# ML estimates for possibly hypothetical materials (not calculations)

[ML-r²SCAN] Bi2 Mg1 Se4 in No. 91: incompressibility = 44 GPa
[ML-RPBE] Fe3Cu in P63/mmc, (10-10) surface: E_ads(N) from RPBE = -0.6 eV
[ML-r2SCAN+U] BaNiGeMo2O9 in P21/c: shear modulus of elasticity = 37 GPa
[ML-HSE06 with spin–orbit coupling] Zn₀.₆₂₅Mg₀.₃₇₅O/Ga₀.₄₃₇₅Al₀.₅₆₂₅N heterojunction, pseudomorphic on In₀.₃₇₅Al₀.₆₂₅N(0001) (remark: this method failed a lab check): ΔEv (Mg₀.₃₇₅Zn₀.₆₂₅O relative to Al₀.₅₆₂₅Ga₀.₄₃₇₅N) = 0.0 eV